According to ML-HSE, Cs3Sr3P19 (R-3c) has a predicted band gap of 2.71 eV.